Estimates from a network trained on simulations for real and hypothetical materials:

Calculations on AmBi2O4I (P4/mmm) with ML-HSE06 yield a predicted least direct gap with spin-orbit coupling of 1.41 eV.
With ML-r2SCAN, we obtain for monoclinic K2Ag2ThS4 (C2/m) a predicted least direct gap with spin-orbit coupling of 1.90 eV.
Calculations on monoclinic Ag2SiAs2O6 (C2/m) with ML-r2SCAN yield a predicted least direct gap with spin-orbit coupling of 2.77 eV.
With ML-HSE06, we obtain for Bi8Sb7AsO32 (P-1) a predicted least direct gap with spin-orbit coupling of 3.53 eV.